| crystal | functional | remark | electron barrier from the first layer into the second [eV] |
|---|---|---|---|
| β-In0.5Al1.5O3–β-AlGaO3 heterointerface, pseudomorphic on β-AlIn0.25Ga0.75O3(010) | an ML model of a dielectric-dependent hybrid + spin-orbit coupling | this method failed a lab check | 0.32 |
| potassium tantalate–LaSc0.5Al0.5O3 heterointerface, pseudomorphic on Sr0.5Ca0.5ZrO3(001) | an ML model of a dielectric-dependent hybrid + spin-orbit coupling | this method failed a lab check | 2.55 |
| K0.5Ag0.5NbO3/AgNbO3 on K0.5Ag0.5TaO3(001) | an ML model of a dielectric-dependent hybrid + spin-orbit coupling | this method failed a lab check | -0.03 |
| potassium niobate–CaTi0.25Hf0.75O3 heterointerface, pseudomorphic on BiScO3(001) | an ML model of a dielectric-dependent hybrid + spin-orbit coupling | this method failed a lab check | 1.67 |
| Ag0.5K0.5NbO3–PbTi0.5Hf0.5O3 heterointerface, pseudomorphic on PrScO3(001) | an ML model of a dielectric-dependent hybrid + spin-orbit coupling | this method failed a lab check | 1.03 |
| Ba0.5Sr0.5Zr0.25Sn0.75O3–BaTi0.25Hf0.75O3 heterointerface, pseudomorphic on KNbO3(001) | an ML model of a dielectric-dependent hybrid + spin-orbit coupling | this method failed a lab check | -0.42 |
| β-Ga1.75In0.25O3–β-AlGaO3 heterointerface, pseudomorphic on β-Al1.25Ga0.75O3(−201) | an ML model of a dielectric-dependent hybrid + spin-orbit coupling | this method failed a lab check | 1.05 |
| Ba0.5Sr0.5TiO3/KTaO3 on SrTiO3(001) | an ML model of a dielectric-dependent hybrid + spin-orbit coupling | this method failed a lab check | 0.03 |
| Bi0.5Y0.5GaO3–lanthanum scandate heterointerface, pseudomorphic on KTaO3(001) | an ML model of a dielectric-dependent hybrid + spin-orbit coupling | this method failed a lab check | 1.23 |
| Sr0.5Pb0.5Hf0.25Ti0.75O3/LaAl0.5In0.5O3 on AgNbO3(001) | an ML model of a dielectric-dependent hybrid + spin-orbit coupling | this method failed a lab check | 2.67 |
| NaNb0.75Ta0.25O3–Ag0.5K0.5SbO3 heterointerface, pseudomorphic on K0.5Ag0.5SbO3(001) | an ML model of a dielectric-dependent hybrid + spin-orbit coupling | this method failed a lab check | -1.85 |
| calcium stannate–barium zirconate heterointerface, pseudomorphic on YInO3(001) | an ML model of a dielectric-dependent hybrid + spin-orbit coupling | this method failed a lab check | 0.92 |
| lead metastannate–lead titanate heterointerface, pseudomorphic on SrSnO3(001) | an ML model of a dielectric-dependent hybrid + spin-orbit coupling | this method failed a lab check | -0.19 |
| Pb0.5Ca0.5SnO3–lead metagermanate heterointerface, pseudomorphic on La0.5Y0.5ScO3(001) | an ML model of a dielectric-dependent hybrid + spin-orbit coupling | this method failed a lab check | -2.22 |
| β-Ga1.75In0.25O3–β-Ga0.5Al1.5O3 heterointerface, pseudomorphic on β-Ga2O3(−201) | an ML model of a dielectric-dependent hybrid + spin-orbit coupling | this method failed a lab check | 1.24 |
| La0.5Bi0.5Al0.75Sc0.25O3–Sr0.5Ba0.5GeO3 heterointerface, pseudomorphic on KNbO3(001) | an ML model of a dielectric-dependent hybrid + spin-orbit coupling | this method failed a lab check | -2.81 |